Machine-learning estimates, not calculations

* InGaZnO4 (P2/m), B on Zn's site next to a vacancy of Ga, an ordered alloy: estimated HSE06 hybrid DFT (remark: shallow levels aren't counted) transition level above valence band (-1/-2) 1.39 eV
* cubic diamond (C), Bi_C–V_C: ML-predicted HSE06 hybrid DFT binding energy (positive if they attract) (Bi_C(-1) + v_C(-2) → Bi_C–v_C(-3)) 9.63 eV
* beta-Si3N4, As_Si–Zr_Si: surrogate HSE06 hybrid DFT (remark: shallow levels aren't counted) transition level below conduction band (-2/-3) 0.67 eV
* beta-SiC, B_Si–O_i: ML-predicted HSE06 hybrid DFT binding energy (positive if they attract) (between neutral defects) 1.52 eV
* baddeleyite (ZrO2), F_i–O_i: ML-predicted HSE06 hybrid DFT binding energy (positive if they attract) (F_i(0) + O_i(+1) → F_i–O_i(+1)) 1.04 eV
* alpha-quartz SiO2 (P3221), Al_Si–Zn_Si: ML-predicted HSE06 hybrid DFT binding energy (positive if they attract) (between neutral defects) 1.19 eV
* diamond cubic Si (Fd-3m), In on Si's site next to O on Si's site: ML-HSE06 hybrid DFT binding energy (positive if they attract) (In_Si(-1) + O_Si(0) → In_Si–O_Si(-1)) 1.39 eV
* zinc-blende GaSb, beryllium diffusing interstitially, charge state +2: ML-predicted r2SCAN meta-GGA migration barrier 0.51 eV
* argutite (GeO2), pair made of substitutional fluorine on the oxygen site and the vanadium interstitial: ML-predicted HSE06 hybrid DFT (remark: shallow levels aren't counted) transition level above valence band (+1/0) 3.53 eV
* alpha-Al2O3, Si_Al–C_i: ML-predicted HSE06 hybrid DFT (remark: shallow levels aren't counted) transition level above valence band (+5/+3) 1.52 eV
* wurtzite AlN (P63mc), vacancy of Al next to interstitial N: ML-estimated HSE06 hybrid DFT (remark: shallow levels aren't counted) transition level above valence band (-3/-4) 4.79 eV
* HfO2 (Pca21), Ag on Hf's site next to Ti on Hf's site: ML-predicted HSE06 hybrid DFT binding energy (positive if they attract) (Ag_Hf(0) + Ti_Hf(0) → Ag_Hf–Ti_Hf(0)) 0.37 eV
* wurtzite GaN (P63mc), As_N–F_i: surrogate HSE06 hybrid DFT binding energy (positive if they attract) (Fermi level at the conduction band's bottom) 0.16 eV
* cubic Y2O3 (Ia-3), Zn_Y–H_i: ML-predicted HSE06 hybrid DFT binding energy (positive if they attract) (between neutral defects) 5.02 eV
* A-type La2O3, N_i–N_i: surrogate HSE06 hybrid DFT binding energy (positive if they attract) (N_i(+1) + N_i(+1) → N_i–N_i(+2)) 1.36 eV
* bixbyite In2O3, diffusion of the Cd_In-V_In complex, charge state -4: ML-predicted r2SCAN meta-GGA migration barrier 2.05 eV
* rhombohedral LiTaO3, tin diffusing interstitially, charge state +2: ML-predicted HSE06 hybrid DFT migration barrier 1.75 eV
* cassiterite (SnO2), Al_Sn–Cr_i: ML-predicted HSE06 hybrid DFT binding energy (positive if they attract) (Al_Sn(-1) + Cr_i(+3) → Al_Sn–Cr_i(+2)) 2.06 eV
* SrTiO3 (I4/mcm), Ni migration by the interstitial mechanism, tetragonal, charge 0: estimated r2SCAN meta-GGA migration barrier 1.31 eV
* Si2N2O (Cmc21), Al on Si's site next to Sn on Si's site: ML-estimated HSE06 hybrid DFT (remark: shallow levels aren't counted) transition level above valence band (-1/-3) 5.49 eV
* zinc-blende GaP, Mn_Ga–Nb_Ga: ML-predicted HSE06 hybrid DFT (remark: shallow levels aren't counted) transition level below conduction band (0/-1) 0.71 eV
* 2H-WS2 (P63/mmc), In on W's site next to Re on W's site: ML-estimated HSE06 hybrid DFT binding energy (positive if they attract) (In_W(-2) + Re_W(+1) → In_W–Re_W(-1)) 0.96 eV
* ZnTe (F-43m), He migration by the interstitial mechanism, zinc-blende, charge +2: ML-HSE06 hybrid DFT migration barrier 0.8 eV
* HfZrO4 (hafnium zirconium oxide) (Pc), Re_Hf–Y_Zr, atomically ordered alloy: surrogate HSE06 hybrid DFT binding energy (positive if they attract) (Re_Hf(+1) + Y_Zr(-1) → Re_Hf–Y_Zr(0)) 0.26 eV
* 2H-MoS2, Al_Mo–Cr_i: ML-predicted HSE06 hybrid DFT binding energy (positive if they attract) (between neutral defects) 3.74 eV
* wurtzite BeO (P63mc), C on O's site next to In on Be's site: estimated HSE06 hybrid DFT (remark: shallow levels aren't counted) transition level below conduction band (+1/0) 6.46 eV
* orthorhombic YF3, germanium diffusing interstitially, charge state +4: surrogate HSE06 hybrid DFT migration barrier 2.09 eV
* BAs (F-43m), Ta migration by the interstitial mechanism, zinc-blende, charge 0: estimated r2SCAN meta-GGA migration barrier 2.01 eV
* zinc-blende GaAs (F-43m), P_Ga–Ti_Ga: estimated HSE06 hybrid DFT binding energy (positive if they attract) (between neutral defects) 0.27 eV
* ordered zinc-blende SiGe, cobalt diffusing interstitially, charge state -1: ML-estimated r2SCAN meta-GGA migration barrier 0.55 eV
* B4 ZnO, Ni_Zn–Ti_Zn: ML-estimated HSE06 hybrid DFT binding energy (positive if they attract) (Fermi level at mid-gap) -0.04 eV
* zinc-blende ZnSe, sulfur diffusing interstitially, charge state -2: ML-estimated HSE06 hybrid DFT migration barrier 0.98 eV